Estimates, from a fitted model

ML-estimated bandgap [eV]
KZn₂B₀.₉₉Au₀.₀₁Cl₂O₃: 6.29
Tm₀.₀₉₆Sc₀.₉₇₈Tb₀.₁₈₅₂Y₀.₇₄₀₈O₃: 5.70
Na₅P(O₂Cl)₂: 5.80
KYbZnO₃: 3.71
Cs₂LiYbCl₆: 4.06
I4̄2d Cu₀.₆₈Ag₀.₂₇Tl₀.₀₃InTe₂: 0.93
Ag2SiTe3: 0.88
Hg₃As₀.₉₄P₀.₀₆S₄Cl: 2.47
Gd₁.₄₂Sc₀.₅₈Se₃: 1.01
Ti₀.₉₅Mn₀.₀₅O₂: 3.06
Pd₀.₂₅Pt₀.₇₅SeS: 0.75
Pnma Ge0.73Sn0.27S: 1.42
O₁.₆₆Se₀.₃₄Zr: 3.41
SrCdSnS₄: 2.63
Hg0.15Zn0.85Te: 1.52
Be2VN3: 2.50
RbSb₀.₉₉Os₀.₀₁Se₂O₇: 3.92
Cs₀.₁₆K₁.₈₄PtCl₆: 2.09
CdAl0.6Ga1.4S4: 3.56
MgSnCu2Se4: 1.18
V2.7Fe0.3Se4: 0.36
Si9SeF5: 1.63
YAg(WO4)2: 3.49
Ba4Te3S: 3.12